Calculated results with some random noise added

Q: What does approximate HSE06 give for a complex of a F_O substitution and substitutional Si on the Hf sublattice in hafnon, HfSiO4?
A: The ε(0/-1) − E_V is 4.97 eV.

Task: estimate the approximate HSE06 result for a complex of the B-on-Si substitution and the P_Si substitutional defect at nearest-neighbour separation in 3C-SiC (remark: at or just beyond a band edge in HSE06).
Answer: thermodynamic charge transition level (+1/0) from the valence band -0.36 eV

Task: estimate the approximate HSE06 result for the N_B-V_B pair in h-BN (remark: the host may rearrange around N_B–v_B(-3); N_B–v_B(-3) may not be converged).
Answer: transition level above valence band (-2/-3) 5.43 eV

Q: What does approximate HSE06 give for the N_Ge substitutional defect paired with an empty Ge lattice site at nearest-neighbour distance in diamond-cubic Ge?
A: The thermodynamic charge transition level (-2/-3) from the valence band is 0.47 eV.